{"formula": "TlBaVO4(201) surface", "sg": "Pnma", "case": "from the bulk band edges", "xc": "ML-r²SCAN", "ionization energy [eV]": 6.10}
{"formula": "Zr2OsO6(01-1) surface", "sg": "P-1", "case": "from the bulk band edges", "xc": "ML-r²SCAN+U", "ionization energy [eV]": 5.73}